Estimated by a model fitted to DFT

We ran ML-estimated r2SCAN+rVV10 on the ZnSnAs2(110) (I-42d)/Cu2CdSiTe4(110) (I-42m) interface and found that its work of separation is 0.82 J/m². When the Nb5Ge3(110) (I4/mcm)/W(110) (Pm-3n) interface is calculated with ML-estimated r2SCAN+rVV10, the work of separation is 5.31 J/m². When the La2Pd2O5(100) (P42/m)/MoS2(0001) (P63/mmc) interface is calculated with ML-estimated r2SCAN+rVV10, the work of separation is 0.47 J/m². We ran ML-estimated r2SCAN+rVV10 on the Nb3Te(111) (Pm-3n)/Nb3Au(111) (Pm-3n) interface and found that its work of separation is 4.63 J/m². When the V5Si3(100) (I4/mcm)/Nb4N5(001) (I4/m) interface is calculated with ML-estimated r2SCAN+rVV10, the work of separation is 3.49 J/m². We ran ML-estimated r2SCAN+rVV10 on the ZrW2(100) (Fd-3m)/ZnGa2Se4(100) (I-4) interface (remark: this method failed a lab check: work of separation) and found that its work of separation is 2.91 J/m². When the MgRh2O4(110) (Fd-3m)/CuAlO2(01-12) (R-3m) interface is calculated with ML-estimated r2SCAN+rVV10, the work of separation is 1.5 J/m². We ran ML-estimated r2SCAN+rVV10 on Fm-3m TiN(100) on R-3m NaInSe2(01-12) (remark: this method failed a lab check: work of separation) and found that its work of separation is 0.54 J/m². When the Dy(10-10) (P63/mmc)/Co2FeAl(100) (Fm-3m) interface is calculated with ML-estimated r2SCAN+rVV10, the work of separation is 3.61 J/m². When Pnma TiSi(001) on Cmcm CaSO4(001) is calculated with ML-estimated r2SCAN+rVV10 (remark: this method failed a lab check: work of separation), the work of separation is 0.49 J/m². We ran ML-estimated r2SCAN+rVV10 on the Pb(110) (Fm-3m)/BaZrN2(001) (P4/nmm) interface (remark: this method failed a lab check: work of separation) and found that its work of separation is 0.69 J/m². We ran ML-estimated r2SCAN+rVV10 on the ThOTe(001) (P4/nmm)/RbLaSe2(10-14) (R-3m) interface and found that its work of separation is 0.31 J/m². When the ThRh3(110) (Pm-3m)/Ag(111) (Fm-3m) interface is calculated with ML-estimated r2SCAN+rVV10, the work of separation is 2.74 J/m². We ran ML-estimated r2SCAN+rVV10 on I-42d CuGaSe2(103) on Pnnm OsP2(010) and found that its work of separation is 1.32 J/m². We ran ML-estimated r2SCAN+rVV10 on the YCrO3(001) (Pnma)/MgH2(100) (P42/mnm) interface and found that its work of separation is 1.99 J/m². We ran ML-estimated r2SCAN+rVV10 on the BeS(110) (F-43m)/BiSe2(100) (C2/m) interface and found that its work of separation is 0.45 J/m². When I4/mcm Hf2Si(001) on C2/m TiO(20-1) is calculated with ML-estimated r2SCAN+rVV10, the work of separation is 3.31 J/m². We ran ML-estimated r2SCAN+rVV10 on the LaSe(100) (Fm-3m)/YbHg(110) (Pm-3m) interface and found that its work of separation is 1.23 J/m². When the La2O2Te(103) (I4/mmm)/CsAu(110) (Pm-3m) interface is calculated with ML-estimated r2SCAN+rVV10, the work of separation is 0.56 J/m². We ran ML-estimated r2SCAN+rVV10 on the YPt2(111) (Fd-3m)/InBr(010) (Cmcm) interface (remark: this method failed a lab check: work of separation) and found that its work of separation is 1.53 J/m². We ran ML-estimated r2SCAN+rVV10 on the Ti(10-10) (P63/mmc)/BP(100) (F-43m) interface (remark: this method failed a lab check: work of separation) and found that its work of separation is 4.98 J/m². We ran ML-estimated r2SCAN+rVV10 on Cu(001) in contact with IrO2(110) (remark: this method has passed no lab check, and failed one on pairs that react) and found that its work of separation is 2.47 J/m². We ran ML-estimated r2SCAN+rVV10 on Fm-3m Co2MnGa(100) on Pm-3m YAg(100) and found that its work of separation is 3.76 J/m². When the TiRu(100) (Pm-3m)/TiB(101) (Pnma) interface is calculated with ML-estimated r2SCAN+rVV10, the work of separation is 5.22 J/m².